Estimates for ideal, clean interfaces

| formula | theory | remark | work of separation [J m-2] |
|---|---|---|---|
| NdGa2(0001)/V2B3(010) stack | surrogate r2SCAN+rVV10 | - | 3.53 |
| YB4(001)/Ni2Si(100) stack | surrogate r2SCAN+rVV10 | - | 3.59 |
| Ag2BaSnSe4(010)/RbDyS2(0001) stack | surrogate r2SCAN+rVV10 | - | 0.31 |
| Zr5Si3(10-10)/Ba3SnO(110) stack | surrogate r2SCAN+rVV10 | - | 1.44 |
| V5Si3(100)/SnTe(110) stack | surrogate r2SCAN+rVV10 | this method failed a lab check: work of separation | 2.62 |
| Pt(111) in contact with TiSi(210) | surrogate r2SCAN+rVV10 | this method has passed no lab check, and failed one on pairs that react | 4.33 |
| Co2AlSi2(0001)/CdP2(010) stack | surrogate r2SCAN+rVV10 | this method failed a lab check: work of separation | 0.83 |
| cubic NbN(100)/GaS(0001) stack | surrogate r2SCAN+rVV10 | this method failed a lab check: work of separation | 0.8 |